Estimates, from a fitted model

Columns: ML-estimated maximum zone-centre phonon frequency [cm⁻¹]; ML-estimated thermal conductivity k [W/(m K)]; ML-estimated atomic volume [Å³ per atom]; ML-estimated Debye characteristic temperature [kelvin]
ordered Sr0.5Ca0.5Fe2O4 [P-31m] 791 4.0 13.5 430
MnBiS2 284 2.8 22 195
Sr3NiTa2O9 858 2.7 12.6 442
MgP [C2/m] 406 3.6 19.6 461
LiFe0.57Mn1.43O4 664 3.7 9.9 541
NaSb2I2F21 746 0.76 15.5 195
Na18Li2Pb3SiO18 711 1.6 13.7 374
SnP2 392 15 21 308
BaC1.8Ti0.2 1752 2.2 22 231
Mg1.3Ni0.7SnO4 722 6.9 10.9 548
CsMnAsO4 905 1.8 17.7 275
C12Ge5Y8 1173 20 15.5 368
La2CaSnO6 653 2.9 14.3 430
Ta0.94Nb0.06Si2 415 23 14.5 559
Ca3Tl12CdBr20 160 0.26 33 118
Rb4Cl2O 267 0.9 34 167
Fe2CdWSe6 297 2.3 23 180
IrMoSe4 [P2/c] 323 5.0 20 213
Cu0.05Cd0.95Br2 188 1.2 29 148
Ni5CuSb2 [I4/mcm] 269 31 13.2 308
ordered K1.5Li0.5MoO4 939 1.7 16.9 280
Ti2Cr4HgC3O5 971 4.1 11.5 458
Ba2SrTeO6 745 1.7 15.8 368
AlAs0.58Sb0.42 367 24 25 341